Y5As4S (Immm, No. 71), (105) facet
functional: ML-r²SCAN+rVV10
surface energy: 0.91 J/m2

Zr3Pd4 (R-3), (10-11) surface
functional: ML-r²SCAN
surface energy: 1.78 J/m2

MgPt2Zn6 (C2/m, No. 12), (110) facet
functional: ML-r²SCAN
surface energy: 1.14 J/m2

Co4Pd (C2/c, No. 15), (111) facet
functional: ML-r²SCAN+rVV10
surface energy: 2.45 J/m2

W2MoC3 (P6_3/mmc, No. 194), (20-23) facet
functional: ML-r²SCAN
surface energy: 3.61 J/m2

As3SbS6 (P2_1/m, No. 11), (10-1) facet
functional: ML-r²SCAN+rVV10
surface energy: 0.22 J/m2

SrZn2N2 (Pnma), (201) surface
functional: ML-r²SCAN
surface energy: 1.06 J/m2

KCaP (F-43m, No. 216), (110) facet
functional: ML-r²SCAN+rVV10
surface energy: 0.60 J/m2

Ti4SiN (P2/m, No. 10), (110) facet
functional: ML-r²SCAN
surface energy: 2.29 J/m2

CaAl2 (Imma, No. 74), (101) facet
functional: ML-r²SCAN
surface energy: 0.96 J/m2

Fe2Zr2Se7 (C2/m, No. 12), (111) facet
functional: ML-r²SCAN
surface energy: 0.27 J/m2

Na2ZnSnSe4 (P-31m, No. 162), (2-1-12) facet
functional: ML-r²SCAN+rVV10
surface energy: 0.39 J/m2